Rough figures, taken from calculations and perturbed at random.

Here the segregation energy relative to bulk germanium for aluminum replacing germanium or silicon at the interface between the Ge layer and the Si₀.₂₅Ge₀.₇₅(001) substrate (0.79×10¹⁴ per cm²) (remark: the alloy is an ordered stand-in) is given by approximate r2SCAN as 0.1 eV.
If approximate r2SCAN is used for the V_O-V_O complex in bixbyite Sc₂O₃, the resulting minimum computed energy of the pair at 4.24 Å relative to the pair at its shortest separation (total charge +4) is about -0.2 eV.
For the interfacial work of separation of a film of ScAs(100) (Fm-3m) on LaMg₂(100) (Fd-3m), approximate r2SCAN+rVV10 yields 1.15 J m-2.
Method: approximate r2SCAN+rVV10 with HSE06 band edges; property: valence band lineup (PtF₄ measured from Sc₂O₂S); structure: Fdd2 PtF4(010) on P63/mmc Sc2O2S(0001); value: -1.57 eV.
The approximate HSE06 (0/1-) level relative to the valence band maximum for the N_Se-P_Se complex in 2H-WSe₂ (P6₃/mmc) is about 0.71 eV.
With the approximate r2SCAN functional, the three-dimensional diffusion barrier (upper limit) for Ni migration by the interstitial mechanism in BeO (P63mc, wurtzite, charge 0) works out to about 1.19 eV.
Entry for a HfO₂(001) (Pbca)/AlF₃(01-12) (R-3c) stack: approximate r2SCAN+rVV10 with HSE06 band edges valence band lineup (HfO₂ measured from AlF₃) = 2.68 eV.
Evaluating the ΔE_m for 3D migration for interstitial In diffusion in zinc-blende CdTe (F-43m, charge state +1) with approximate r2SCAN gives 0.97 eV.
Note that the approximate r2SCAN (3+/2+) level relative to the valence band maximum for N on O's site in theta-Al2O3 (C2/m) is about -0.95 eV.
For the Mg_B-V_N complex in c-BN (remark: v_N can rearrange into a lower defect), we find the approximate HSE06 E_b (> 0 is attractive) for neutral defects to be about 7.67 eV.
Method: approximate HSE06 + spin-orbit coupling; property: valence band lineup (In₀.₇₅Ga₀.₂₅As₀.₈₁₂₅Sb₀.₁₈₇₅ measured from In₀.₂₅Al₀.₄₃₇₅Ga₀.₃₁₂₅Sb); structure: the In₀.₇₅Ga₀.₂₅As₀.₈₁₂₅Sb₀.₁₈₇₅/In₀.₂₅Al₀.₄₃₇₅Ga₀.₃₁₂₅Sb heterojunction, pseudomorphic on GaSb(110); value: about -0.30 eV.
In the case of the W Σ19(116) GB with Cl_W at the loose site, the average segregation energy per defect from approximate r2SCAN (Ansatz, on a learned potential's structure, mesh ang: 24, spin orbit: True) is about -3.00 eV.
The approximate r2SCAN ΔE_seg (GaAs bulk → interface) for the Al₀.₅Ga₀.₅As/GaAs(001) heterojunction with an interfacial Bi_As defect (0.78×10¹⁴ per cm²) is about 0.0 eV.
The approximate r2SCAN data give the ΔE_m for 3D migration for V_C-mediated Al_C diffusion in diamond-cubic C (Fd-3m, charge state -2, unpaired electrons: 1) (remark: The r2SCAN search in the smaller supercell gave a path whose top lies 0.2 eV above this path's highest saddle in that same cell) as 7.5 eV.
The E_b (> 0 is attractive) for (B_N-Hᵢ)[1-] formed from B_N[0] + Hᵢ[1-] for B on N's site next to interstitial H in h-BN (P63/mmc), according to approximate HSE06, is about 2.91 eV.
Note on the B_Si-P_Si complex in α-quartz SiO₂: (1+/0) level relative to the valence band maximum with approximate r2SCAN is 0.02 eV.
Modelling Mg on Zn's site next to Zn on Ga's site in InGaZnO4 (P2/m, an ordered alloy) with approximate PBE0, one finds that the E_b (> 0 is attractive) for (Mg_Zn-Zn_Ga)[1-] formed from Mg_Zn[0] + Zn_Ga[1-] is -0.11 eV.
For substitutional B on the Al or Ga site at the Al₀.₂₅Ga₀.₇₅As/GaAs(001) heterointerface (1.56×10¹⁴ per cm²), approximate r2SCAN gives the ΔE_seg (GaAs bulk → interface) as 0.01 eV.
